A fitted model's guesses for known or invented materials (not simulated directly)

Task: estimate the ML-r²SCAN result for the (10-11) surface of Ge3Fe4Cu (R-3m).
Answer: work function Φ 4.60 eV

Task: estimate the ML-DD-RSH-CAM result for V_C in CCsPSe (Pnma) (remark: further charges may be stable).
Answer: trap level E_t − E_v (0/−) 3.30 eV

Q: What does ML-r²SCAN+rVV10 with HSE06 band edges give for the ThNi2(10-10) [P6/mmm]/zinc phosphide (001) [P4_2/nmc] interface (remark: this method failed a lab check)?
A: The E_c − E_F at the interface is 0.87 eV.

Q: What does ML-r²SCAN give for Ti8Ni4N3 (C2/m)?
A: The bulk resistivity at room temperature is 82 μΩ-cm.

Task: estimate the ML-r²SCAN result for RaY2CuO5 (P4/mbm) (remark: without LO-TO splitting).
Answer: highest optical phonon frequency at Γ 643 cm⁻¹

Task: estimate the ML-r²SCAN result for FeNi2Pd2 (C2/c).
Answer: intraband plasma frequency 5.17 eV

Task: estimate the ML-r²SCAN result for Ge3Ir4La2Zn (P-4m2).
Answer: shear modulus G 45.5 GPa

Q: What does ML-r²SCAN give for the (121) surface of Li3La5Nb5In5Ag2N20 (I-4)?
A: The surface formation energy is 1.31 J/m².

Q: What does ML-HSE give for melt-quenched amorphous Al-Si-Sr-O (cation ratio Al:Si:Sr = 41:38:21) (remark: a learned potential made the glass)?
A: The predicted band gap including tail states is 5.41 eV.

Q: What does ML-r²SCAN on a learned potential's paths give for Pd migration by the interstitial mechanism in VRe2B3Pd3 (P-1) (path: the easiest)?
A: The E_m is 0.54 eV.

Task: estimate the ML-r²SCAN result for the CCrN2 (11-20) surface (R3m).
Answer: ionization potential (IP) 4.49 eV

Q: What does ML-r²SCAN+rVV10 with HSE06 band edges give for Au_Cs in As2AuCs4Cu (C2/m) (remark: further charges may be stable)?
A: The trap level E_t − E_v (0/−) is 1.17 eV.

Q: What does ML-r²SCAN give for amorphous iron-niobium-silicon-boron (48 at.% Fe, 22 at.% Nb, 20 at.% Si and 10 at.% B) (remark: a learned potential made the glass)?
A: The gravimetric density is 7.08 g/cm³.

Q: What does ML-r²SCAN give for As3C2Zr9 (P-3m1)?
A: The formation energy is -0.89 eV atom⁻¹.

Q: What does ML-r²SCAN with HSE06 band edges give for the cadmium telluride (110)/ScPd3 interface (remark: this method failed a lab check)?
A: The E_c − E_F at the interface is 0.06 eV.

Q: What does ML-r²SCAN+rVV10 give for La6Ga2Ni (P-31m)?
A: The bulk elastic modulus is 39.1 GPa.

Task: estimate the ML-r²SCAN+rVV10 result for platinum digermanide (110) [Pnnm] deposited on AlInN2(010) [Pmc2_1] [wurtzite (10-10)] (remark: this method failed a lab check).
Answer: work of separation 1.94 J/m²

Q: What does ML-HSE06 with spin–orbit coupling give for the junction between ZnSTe (75% Te) and cadmium selenide grown on MgS0.5Se0.5(001) (remark: this method failed a lab check)?
A: The valence-band offset (ZnS0.25Te0.75 minus CdSe) is 0.66 eV.

Task: estimate the ML-r²SCAN result for O8P2PaRb2 (P-3).
Answer: m_h 48 m_0

Task: estimate the ML model of a dielectric-dependent hybrid with spin–orbit coupling result for the junction between β-(In0.125Ga0.875)2O3 and β-Al1.25In0.25Ga0.5O3 grown on β-Ga2O3(010) (remark: this method failed a lab check).
Answer: conduction-band offset (β-Al1.25In0.25Ga0.5O3 minus β-In0.25Ga1.75O3) 0.98 eV

Task: estimate the ML-r²SCAN+U result for F6OsZn (C2/m).
Answer: average electron effective mass 20.1 m_0

Task: estimate the ML-HSE result for the As2BeH4O4 (001) surface (P4_12_12) (from the bulk band edges).
Answer: ionization potential (IP) 6.79 eV

Q: What does ML-r²SCAN+U give for FeLi2O6Os (R3)?
A: The predicted energy band gap is 0.06 eV.

Q: What does an ML model of a dielectric-dependent hybrid with spin–orbit coupling give for β-Ga2O3/β-Al0.5In0.5GaO3 on β-Al0.75Ga1.25O3(010) (remark: this method failed a lab check)?
A: The conduction-band offset (β-Al0.5In0.5GaO3 minus β-Ga2O3) is -0.18 eV.